These calculated values have been blurred a little, so none is exact.

Estimated work of separation for I41/amd Mg2NF(001) on I4/mmm Sr2ZnN2(001) (approximate r2SCAN+rVV10): about 1.2 J/m².
Property: work of separation; system: P63/mmc BN(0001) on P63mc CdSe(0001)A; approximate r2SCAN+rVV10 value: about 0.6 J/m².
For a system consisting of YbSi<sub>2</sub>(11-21)/SrSn(010), the approximate r2SCAN+rVV10 work of separation is 1.24 J/m².
Here the work of separation for Na<sub>2</sub>O(111)/SrTe(100) is given by approximate r2SCAN+rVV10 as 0.24 J/m².
